# ML estimates for materials that may not exist (not first-principles results)

With ML-r2SCAN+rVV10 with HSE06 band edges, we obtain for monolayer MoSi2N4 on NiSi2(111) (remark: this method failed a lab check) an electron barrier of 0.83 eV.
Calculations on ruthenium(10-10)/1L-InSe with ML-r2SCAN+rVV10 with HSE06 band edges (remark: this method failed a lab check) yield an electron barrier of 1.02 eV.
Calculations on bismuth(01-12)/1L-α-In<sub>2</sub>Se<sub>3</sub> (tetrahedral indium down) with ML-r2SCAN+rVV10 with HSE06 band edges (remark: this method failed a lab check) yield an electron barrier of 0.29 eV.
With ML-r2SCAN+rVV10 with HSE06 band edges, we obtain for cobalt disilicide (111)/1L-SnSe (remark: this method failed a lab check) an electron barrier of 1.02 eV.
With ML-r2SCAN+rVV10 with HSE06 band edges, we obtain for zirconium carbide (100)/1L-ZrNCl (remark: this method failed a lab check) an electron barrier of 0.05 eV.
With ML-r2SCAN+rVV10 with HSE06 band edges, we obtain for gold(110)/1L-PtTe<sub>2</sub> (remark: this method failed a lab check) an electron barrier of 0.74 eV.
Calculations on monolayer antimonene on Zn(10-10) with ML-r2SCAN+rVV10 with HSE06 band edges (remark: this method failed a lab check) yield an electron barrier of 0.79 eV.
With ML-r2SCAN+rVV10 with HSE06 band edges, we obtain for monolayer α-In2Se3 (octahedral In down) on Cu(111) (remark: this method failed a lab check) an electron barrier of -0.49 eV.
With ML-r2SCAN+rVV10 with HSE06 band edges, we obtain for molybdenum(110)/1L-WSe<sub>2</sub> (remark: this method failed a lab check) an electron barrier of 0.74 eV.
Calculations on antimony(01-12)/1L-SnSe with ML-r2SCAN+rVV10 with HSE06 band edges (remark: this method failed a lab check) yield an electron barrier of 0.85 eV.
Calculations on HfSiS/1L-PtSe<sub>2</sub> with ML-r2SCAN+rVV10 with HSE06 band edges (remark: this method failed a lab check) yield an electron barrier of 0.76 eV.
With ML-r2SCAN+rVV10 with HSE06 band edges, we obtain for indium(001)/1L-SnS<sub>2</sub> (remark: this method failed a lab check) an electron barrier of 0.20 eV.
With ML-r2SCAN+rVV10 with HSE06 band edges, we obtain for niobium disulfide/1L-PdSe<sub>2</sub> (remark: this method failed a lab check) an electron barrier of 1.81 eV.
Calculations on tungsten disilicide (110)/1L-ZrNCl with ML-r2SCAN+rVV10 with HSE06 band edges (remark: this method failed a lab check) yield an electron barrier of 0.14 eV.
Calculations on dicalcium nitride/1L-InSe with ML-r2SCAN+rVV10 with HSE06 band edges (remark: this method failed a lab check) yield an electron barrier of 0.37 eV.
With ML-r2SCAN+rVV10 with HSE06 band edges, we obtain for lead(100)/1L-MoSi<sub>2</sub>N<sub>4</sub> (remark: this method failed a lab check) an electron barrier of 0.20 eV.
Calculations on monolayer ZrS3 on IrTe2 with ML-r2SCAN+rVV10 with HSE06 band edges (remark: this method failed a lab check) yield an electron barrier of 0.43 eV.
With ML-r2SCAN+rVV10 with HSE06 band edges, we obtain for tin(101)/1L-SnO (remark: this method failed a lab check) an electron barrier of 1.80 eV.
Calculations on Cu<sub>3</sub>Au(111)/1L-MoSSe (S side down) with ML-r2SCAN+rVV10 with HSE06 band edges (remark: this method failed a lab check) yield an electron barrier of 0.39 eV.
With ML-r2SCAN+rVV10 with HSE06 band edges, we obtain for ruthenium(0001)/1L-HfS<sub>2</sub> (remark: this method failed a lab check) an electron barrier of 0.41 eV.
Calculations on silver(100)/1L-PtSe<sub>2</sub> with ML-r2SCAN+rVV10 with HSE06 band edges (remark: this method failed a lab check) yield an electron barrier of 0.75 eV.
Calculations on cobalt(10-10)/1L-SnO with ML-r2SCAN+rVV10 with HSE06 band edges (remark: this method failed a lab check) yield an electron barrier of 1.78 eV.
With ML-r2SCAN+rVV10 with HSE06 band edges, we obtain for gold(110)/1L-GaSe (remark: this method failed a lab check) an electron barrier of 0.81 eV.
Calculations on dicalcium nitride/1L-GaSe with ML-r2SCAN+rVV10 with HSE06 band edges (remark: this method failed a lab check) yield an electron barrier of 0.59 eV.
Calculations on AuIn<sub>2</sub>(111)/1L-HfS<sub>2</sub> with ML-r2SCAN+rVV10 with HSE06 band edges (remark: this method failed a lab check) yield an electron barrier of 0.28 eV.
With ML-r2SCAN+rVV10 with HSE06 band edges, we obtain for Td-MoTe<sub>2</sub>/1L-WSi<sub>2</sub>N<sub>4</sub> (remark: this method failed a lab check) an electron barrier of 1.68 eV.
With ML-r2SCAN+rVV10 with HSE06 band edges, we obtain for monolayer SnO on Ta2Se (remark: this method failed a lab check) an electron barrier of 1.64 eV.
With ML-r2SCAN+rVV10 with HSE06 band edges, we obtain for monolayer SnO on CoSi2(111) (remark: this method failed a lab check) an electron barrier of 1.58 eV.
With ML-r2SCAN+rVV10 with HSE06 band edges, we obtain for monolayer MoSSe (Se side down) on Mg(10-10) (remark: this method failed a lab check) an electron barrier of 0.55 eV.
Calculations on nickel ditelluride/1L-WSe<sub>2</sub> with ML-r2SCAN+rVV10 with HSE06 band edges (remark: this method failed a lab check) yield an electron barrier of 1.06 eV.
Calculations on zirconium silicon selenide/1L-WS<sub>2</sub> with ML-r2SCAN+rVV10 with HSE06 band edges (remark: this method failed a lab check) yield an electron barrier of 1.16 eV.
With ML-r2SCAN+rVV10 with HSE06 band edges, we obtain for zirconium ditelluride/1L-GaS (remark: this method failed a lab check) an electron barrier of 1.41 eV.